Approximate values from a learned model for materials that may not exist (not first-principles results).

When PmNbReN (Cmcm) is calculated with ML-DFT (r2SCAN), the formation enthalpy is -0.89 eV per atom.

When the K$_{3}$Ba$_{4}$LaSb$_{2}$S$_{12}$(10-14) surface (R-3m) is calculated with ML-r2SCAN+rVV10, the ionisation energy is 4.40 eV.

We ran ML-DFT (r2SCAN) on V$_{12}$CrAl$_{3}$ (Pmmm) and found that its G is 66 GPa.

When S on Zn's site in NaZnPS4 (Pna21) is calculated with ML-hybrid DFT (HSE06) (remark: further charges may be stable), the E(-/0) - E$_{VBM}$ is 1.98 eV.

When crystalline Zr$_{3}$Ti in contact with a-HfO$_{2}$, with 7 interfacial O atoms per nm² is calculated with ML-DFT (r2SCAN) (remark: a learned potential made the glass; this method failed a lab check), the EWF is 3.55 eV.

When MgSc$_{2}$S$_{4}$ (110) with a cubic La (111) overlayer is calculated with ML-r2SCAN+rVV10 (remark: this method failed a lab check), the separation work is 1.66 J m-2.

We ran ML-r2SCAN with hybrid band edges on the a-YO$_{0.91}$N$_{0.39}$/4H-SiC interface (remark: a learned potential made the glass; this method failed a lab check) and found that its electron barrier height is -0.44 eV.

We ran ML-r2SCAN+rVV10 on the Cd (0001)/Zr-terminated SrZrO$_{3}$ (101) interface (remark: this method failed a lab check) and found that its ideal work of separation (W$_{sep}$) is 0.69 J m-2.